Surrogate-model predictions for known or invented materials:

We ran ML-r²SCAN+rVV10 on a learned potential's paths on arsenic vacancy (Vac_As) diffusion in zircon-type ErAsO4 (ion charge: 2, path: the easiest) and found that its migration barrier is 1.75 eV.
We ran ML-HSE06 on a learned potential's paths on O migration by the vacancy mechanism in Ra4HfO6 in R-3c (charge: -2, path: the easiest) and found that its migration barrier is 0.53 eV.
We ran ML-HSE06 on a learned potential's paths on strontium interstitial migration in Na1 O6 Si1 Sr3 in No. 2 (ion charge: 2, path: the easiest) and found that its migration barrier is 0.46 eV.
When manganese interstitial migration in calcium manganese oxide (CaMn2O4) in No. 174 (ion charge: 2, path: the easiest) is calculated with ML-r²SCAN+U on a learned potential's paths, the migration barrier is 1.16 eV.
When thallium interstitial migration in Zr-Tl compound Zr3Tl in No. 221 (path: the easiest) is calculated with ML-r²SCAN on a learned potential's paths, the migration barrier is 0.59 eV.
We ran ML-r²SCAN on a learned potential's paths on gallium vacancy (Vac_Ga) diffusion in W-Ga compound WGa5 in No. 182 (path: the easiest) and found that its migration barrier is 0.45 eV.
When sulfur vacancy (Vac_S) diffusion in potassium rhenium sulfide (K2Re3S6) in No. 15 (ion charge: -2, path: the easiest) is calculated with ML-HSE06 on a learned potential's paths, the migration barrier is 1.31 eV.
When aluminum vacancy (Va_Al) diffusion in V-Al compound VAl5 in No. 182 (path: the easiest) is calculated with ML-r²SCAN on a learned potential's paths, the migration barrier is 0.56 eV.